Approximate values: calculated results with some random noise added.

Checked the approximate HSE06 hybrid DFT E_bind (> 0 is attractive) for C_O^2+ + Ta_Hf^+ -> (C_O-Ta_Hf)^3+ for a defect pair of C substituting for O and Ta substituting for Hf in monoclinic hafnium oxide and got 0.13 eV.
We consider a defect pair of F substituting for O and La substituting for Al in α-alumina, for which the approximate HSE06 hybrid DFT E_bind (> 0 is attractive) for neutral pair from neutral constituents is 0.81 eV.
Turning to GeBi2Te4 on HfSe2, the approximate r2SCAN+rVV10 with HSE06 band edges ΔEc (top layer relative to the bottom layer) amounts to -0.4 eV.
The approximate r2SCAN+rVV10 with HSE06 band edges functional places the ΔEv (film relative to the substrate) for the beryllium sulfide (110)/zinc oxide (10-10) heterojunction at about 0.01 eV.
Modelling Co_i diffusion in ordered zinc blende GaInAs2 (q = +1, unpaired electrons: 2) (remark: The search reached its limit of time before it had tried every likely hop, so a lower path is likelier than usual) with approximate r2SCAN meta-GGA, one finds that the (0 0 1) in-plane migration barrier is 0.13 eV.
The approximate HSE06 hybrid DFT data give the charge-state transition level (2+/0) referenced to the VBM for a defect pair of S substituting for O and S substituting for O in wurtzite zinc oxide (P63mc) as about 0.80 eV.
The (0 0 1) in-plane migration barrier for Ag_i diffusion in hexagonal lanthanum oxide (q = +1), according to approximate r2SCAN meta-GGA, is 1.06 eV.
For the substitutional impurity energy on the silicon site in the sixth atomic plane of Si0.25Ge0.75, referenced to the principal interface site for the Ge/Si0.25Ge0.75(001) heterojunction with an interfacial Ge or Si atom replaced by Zn (1.59×10¹⁴ per cm²) (remark: the alloy is an ordered stand-in), the approximate r2SCAN meta-GGA value is 0.19 eV.
In this work, the charge-state transition level (2+/0) referenced to the VBM for a defect pair of interstitial N and interstitial N in m-hafnium oxide at the approximate r2SCAN meta-GGA level is 1.39 eV.
Within the approximate r2SCAN meta-GGA approximation, the energy change on moving the impurity from the main interface site to the Si site in the bulk of Si0.5Ge0.5 for the Si0.5Ge0.5/Si(001) heterostructure with an interfacial Ge or Si atom replaced by S (1.69×10¹⁴ per cm²) (remark: the alloy is an ordered stand-in) takes the value about 0.18 eV.
The approximate r2SCAN meta-GGA number for the segregation energy relative to bulk germanium of O in an interfacial interstitial site of the Ge-on-Si(001) heterostructure (1.69×10¹⁴ per cm²) (remark: a nearly equal site gives another shift) is about -1.6 eV.
